# Approximate values from a learned model for real and hypothetical materials

Q: What does ML-r²SCAN give for Na5Ni2O4 (space group P-1, no. 2)?
A: The average sound velocity is 3.1 km s⁻¹.

Q: What does ML-r²SCAN give for TbPd2PtB (space group P4mm, no. 99)?
A: The average sound velocity is 2.4 km s⁻¹.

Q: What does ML-r²SCAN give for Sc8Sn5Sb (space group I-4)?
A: The average sound velocity is 3.1 km s⁻¹.

Q: What does ML-r²SCAN give for Ag3Ga3Ti3O14 (space group P321, no. 150)?
A: The average sound velocity is 3.4 km s⁻¹.

Task: estimate the ML-r2SCAN+rVV10 result for (Si2H10N2)Br2 (space group C2/m, no. 12).
Answer: average sound velocity 1.9 km s⁻¹

Q: What does ML-r²SCAN give for Pd6AlSn (space group P4/mmm, no. 123)?
A: The average sound velocity is 2.4 km s⁻¹.

Task: estimate the ML-r2SCAN+rVV10 result for Tl2(BF4)F (space group Cm).
Answer: average sound velocity 1.21 km s⁻¹

Q: What does ML-r²SCAN give for CsHg(AsO3)Cl2 (space group P6_3/mmc, no. 194)?
A: The average sound velocity is 1.6 km s⁻¹.

Task: estimate the ML-r²SCAN result for Co3Cu3Ag2 (space group P42/mnm).
Answer: average sound velocity 2.5 km s⁻¹

Task: estimate the ML-r²SCAN result for La3IrC7 (space group P2_1/m, no. 11).
Answer: average sound velocity 3.0 km s⁻¹

Q: What does ML-r²SCAN give for YbMgTiV4Ni12 (space group P-6m2)?
A: The average sound velocity is 3.3 km s⁻¹.

Q: What does ML-r²SCAN give for Mn4AlIn4Ge2C2 (space group P-3m1, no. 164)?
A: The average sound velocity is 3.0 km s⁻¹.

Task: estimate the ML-r²SCAN result for BaCa5Zn6 (space group Cmmm).
Answer: average sound velocity 2.5 km s⁻¹

Q: What does ML-r2SCAN+U give for Ba4Ti3MoO12 (space group Im-3m, no. 229)?
A: The average sound velocity is 4.6 km s⁻¹.

Q: What does ML-r2SCAN+rVV10 give for HfZn (space group R-3m, no. 166)?
A: The average sound velocity is 2.6 km s⁻¹.

Task: estimate the ML-r²SCAN result for AuZnAs (space group P2_13, no. 198).
Answer: average sound velocity 1.5 km s⁻¹

Q: What does ML-r²SCAN give for SrScMg (space group P4/nmm, no. 129)?
A: The average sound velocity is 2.8 km s⁻¹.

Task: estimate the ML-r2SCAN+rVV10 result for BaCa4Te5 (space group C2/m, no. 12).
Answer: average sound velocity 2.6 km s⁻¹

Q: What does ML-r²SCAN give for MnAgBi (space group Pnma)?
A: The average sound velocity is 1.7 km s⁻¹.

Task: estimate the ML-r²SCAN result for ScMnCuSi2 (space group I-4m2, no. 119).
Answer: average sound velocity 4.2 km s⁻¹

Q: What does ML-r²SCAN give for La2P (space group Pnma, no. 62)?
A: The average sound velocity is 2.4 km s⁻¹.

Task: estimate the ML-r²SCAN result for CaMgAl2Rh3 (space group Pmmm).
Answer: average sound velocity 3.4 km s⁻¹

Task: estimate the ML-r²SCAN result for FeRhSn (space group Pnnm, no. 58).
Answer: average sound velocity 2.5 km s⁻¹

Q: What does ML-r2SCAN+U give for LaY3Sc4O12 (space group Pm)?
A: The average sound velocity is 4.6 km s⁻¹.

Task: estimate the ML-r²SCAN result for Co3ZnNi4 (space group P4/mmm, no. 123).
Answer: average sound velocity 3.5 km s⁻¹

Q: What does ML-r²SCAN give for YbErB4Pd2Rh2 (space group P4mm, no. 99)?
A: The average sound velocity is 3.2 km s⁻¹.

Task: estimate the ML-r²SCAN result for Ga15Sc (space group P-6m2, no. 187).
Answer: average sound velocity 1.5 km s⁻¹

Q: What does ML-r²SCAN give for Zn2Pd4Si (space group C2/m, no. 12)?
A: The average sound velocity is 2.3 km s⁻¹.

Task: estimate the ML-r2SCAN+rVV10 result for BaYAuSe2S (space group Cmcm, no. 63).
Answer: average sound velocity 2.4 km s⁻¹

Q: What does ML-r²SCAN give for InAu4 (space group I4/m, no. 87)?
A: The average sound velocity is 1.20 km s⁻¹.

Task: estimate the ML-r²SCAN result for LiBiSCl2 (space group Cmcm, no. 63).
Answer: average sound velocity 2.3 km s⁻¹

Q: What does ML-r²SCAN give for TaRuGaAl (space group I-4m2, no. 119)?
A: The average sound velocity is 2.9 km s⁻¹.